Estimates for ideal, clean interfaces

Pm-3m TmIn3(111) on C2/c SrGa4O7(100) was studied in ML-estimated r²SCAN+rVV10 (remark: this method failed a lab check: work of separation), where its separation work equals 1.96 J/m2.